Surrogate-model predictions

cubic AlAs, Mo substituting for Al next to Na in place of one Al atom by ML-estimated HSE06 => binding energy of the pair in charge state -2 0.21 eV
wurtzite GaN, nearest-neighbor pair of substitutional chlorine on the nitrogen sublattice and a carbon atom occupying a gallium site by surrogate HSE06 => fixed-charge binding energy for C_Ga(+1) + Cl_N(+2) → C_Ga–Cl_N(+3) 0.35 eV
wurtzite AlN (space group P63mc), O substituting for N next to Na on the Al sublattice by ML-predicted HSE06 => complex binding energy with E_F at the conduction band's bottom 1.3 eV
4H-SiC, Ga substituting for Si next to a Cr interstitial by ML-estimated HSE06 => neutral complex dissociation energy 3.04 eV
InGaZnO4 (space group P2/m), W in place of one Zn atom beside Li replacing an In atom, an ordered alloy by ML-estimated HSE06 (remark: shallow levels aren't counted) => +1/0 thermodynamic level (from VBM) 2.68 eV
monoclinic ZrO2 (space group P21/c), B_Zr-Ti_Zr complex by estimated HSE06 => association energy for B_Zr(0) + Ti_Zr(0) → B_Zr–Ti_Zr(0) 0.31 eV
α-quartz SiO2, interstitial Cu next to interstitial K by surrogate HSE06 => energy released by the reaction Cu_i(-1) + K_i(-1) → Cu_i–K_i(-2) 0.01 eV
m-HfO2, nearest-neighbor pair of substitutional Sr on the Hf sublattice and Ba on the Hf site by estimated HSE06 => binding energy (attraction positive) for Ba_Hf(0) + Sr_Hf(-2) → Ba_Hf–Sr_Hf(-2) 1.03 eV
beta-Si3N4 (space group P63/m), C on the N sublattice and Y substituting for Si on neighbouring sites by surrogate HSE06 (remark: shallow levels aren't counted) => -1/-2 level relative to the VBM 3.13 eV
zinc-blende GaP, Cl on the P sublattice and substitutional Ca on the Ga site on neighbouring sites by estimated HSE06 => neutral complex dissociation energy 2.57 eV
silicon, C_i defect paired with interstitial Mn at nearest-neighbour distance by ML-estimated HSE06 (remark: shallow levels aren't counted) => ε(+1/0) above the valence band maximum 0.84 eV
cubic GaAs, Na_Ga-Li_i pair by ML-HSE06 => fixed-charge binding energy (q = 0) 0.6 eV
rutile SnO2 (space group P42/mnm), Al on Sn's site next to C on O's site by ML-estimated HSE06 => binding energy of the neutral pair 3.44 eV
SiGe, ordered as zinc blende (the real alloy is random), P_Ge-Ni_i pair by ML-HSE06 (remark: shallow levels aren't counted) => transition level above valence band (0/-1) 1.1 eV
monoclinic Ga2O3, extra, interstitial oxygen atom beside a Lu_Ga substitution by surrogate HSE06 (remark: shallow levels aren't counted) => ε(+1/0) − E_V 1.39 eV
cubic Y2O3 (space group Ia-3), Nb on Y's site next to interstitial vanadium (V, which isn't a vacancy) by estimated HSE06 hybrid DFT => binding energy (Fermi energy at the conduction band edge, isolated defects minus complex) 1 eV
α-Al2O3 (space group R-3c), C on Al's site next to interstitial Mn by ML-estimated HSE06 (remark: shallow levels aren't counted) => transition level above valence band (+3/+2) 2.42 eV
Y3Al5O12, Se in interstitial configuration, q = 0, garnet by ML-r2SCAN => hopping barrier for long-range diffusion 0.8 eV
diamond-cubic Ge (space group Fd-3m), single In atom replacing Ge with substitutional Au on the Ge site as its nearest neighbour by ML-estimated HSE06 => complex binding energy, Au_Ge(0) + In_Ge(-1) → Au_Ge–In_Ge(-1) 0.65 eV
HfSiO4 (space group I41/amd), Al on the Si site paired with a Hf_i interstitial by estimated HSE06 => binding energy for all-neutral constituents 5.83 eV
zinc-blende CdTe, interstitial Br in the +3 charge state by ML-predicted r2SCAN => migration energy 0.89 eV
cubic BN, sulfur replacing a nitrogen atom beside chlorine at a nitrogen site by surrogate HSE06 => complex binding energy for total charge 0 0.27 eV
MgO (space group Fm-3m), complex of substitutional As on the O sublattice and Sr substituting for Mg by surrogate HSE06 => binding energy evaluated at mid-gap 0.11 eV
hexagonal La2O3, single Zr atom replacing La and substitutional Sn on the La site on neighbouring sites by surrogate HSE06 => complex binding energy, Sn_La(-1) + Zr_La(+1) → Sn_La–Zr_La(0) 0.35 eV
diamond (C), nearest-neighbour configuration of the Li_i defect and I at a site normally held by C by estimated HSE06 (remark: shallow levels aren't counted) => +4/+3 thermodynamic level below the CBM 5.04 eV
zinc-blende InP (space group F-43m), Cd_In-Ga_P complex by surrogate HSE06 => binding energy (positive if they attract) (Fermi level at the conduction band's bottom) -0.47 eV
wurtzite BeO, Hf on Be's site next to In on Be's site by ML-predicted HSE06 => defect-pair binding energy for Hf_Be(0) + In_Be(0) → Hf_Be–In_Be(0) 1.93 eV
zinc-blende ZnS, Ga interstitial in the +3 charge state by ML-estimated HSE06 => long-range migration barrier 1.4 eV
ZnTe (space group F-43m), -1 state of P_i, zinc-blende by surrogate r2SCAN => energy barrier for diffusion (excluding formation) 0.62 eV
2H-MoS2 (space group P63/mmc), Be_Mo-V_Mo complex by estimated HSE06 => energy lowering upon pairing, Be_Mo(-1) + v_Mo(-1) → Be_Mo–v_Mo(-2) 1.32 eV
anatase TiO2, Sn_Ti-W_Ti complex by surrogate HSE06 (remark: shallow levels aren't counted) => (+1/0) level measured from the valence band maximum 3.58 eV
rhombohedral LaAlO3, diffusing Si interstitials carrying total charge +4 by ML-r2SCAN => migration enthalpy 2.22 eV